Properties predicted by machine learning for possibly hypothetical materials (not simulated directly)

According to ML-r2SCAN shifted to the HSE06 gap, Er2Be2GeO7 (P-421m) has a direct absorption coefficient at 589 nm of 0.0 per μm.

At the ML-r2SCAN+U shifted to the HSE06 gap level, MnVCr2O7 (C2) shows a direct absorption coefficient at 589 nm of 2.9 per μm.

According to ML-r2SCAN shifted to the HSE06 gap, Sr2C3 (#43) has a direct absorption coefficient at 589 nm of 0.4 per μm.

According to ML-r2SCAN+rVV10 shifted to the HSE06 gap, CuH10C3Se3N2F6 (#1) has a direct absorption coefficient at 589 nm of 0.0 per μm.

At the ML-r2SCAN+U shifted to the HSE06 gap level, YInO3 (#148) shows a direct absorption coefficient at 589 nm of 0.0 per μm.

At the ML-r2SCAN+rVV10 shifted to the HSE06 gap level, KNa3Se2I12 (P-1) shows a direct absorption coefficient at 589 nm of 1.4 per μm.

At the ML-r2SCAN shifted to the HSE06 gap level, Ac2ZrN2S2 (I4/mmm) shows a direct absorption coefficient at 589 nm of 2.6 per μm.

According to ML-r2SCAN+rVV10 shifted to the HSE06 gap, Mg4MnZn3Te8 (#1) has a direct absorption coefficient at 589 nm of 0.0 per μm.

At the ML-r2SCAN shifted to the HSE06 gap + SOC level, CsYO2 (#194) shows a direct absorption coefficient at 589 nm of 0.0 per μm.

At the ML-r2SCAN shifted to the HSE06 gap level, Ra3CaTi2O8 (#164) shows a direct absorption coefficient at 589 nm of 0.0 per μm.

At the ML-r2SCAN+U shifted to the HSE06 gap level, PtCr(PO4)2 (P21/m) shows a direct absorption coefficient at 589 nm of 0.7 per μm.

According to ML-r2SCAN+U shifted to the HSE06 gap, CaV2F7 (P21/c) has a direct absorption coefficient at 589 nm of 2.5 per μm.

At the ML-r2SCAN shifted to the HSE06 gap level, Ba3BSb2F15 (#15) shows a direct absorption coefficient at 589 nm of 0.0 per μm.

According to ML-r2SCAN+U shifted to the HSE06 gap, RbCrF6 (R-3) has a direct absorption coefficient at 589 nm of 0.0 per μm.

According to ML-r2SCAN+rVV10 shifted to the HSE06 gap, Cu2O2(SeO3) (#39) has a direct absorption coefficient at 589 nm of 0.0 per μm.

According to ML-r2SCAN shifted to the HSE06 gap, orthorhombic Nd2TiO5 has a direct absorption coefficient at 589 nm of 0.0 per μm.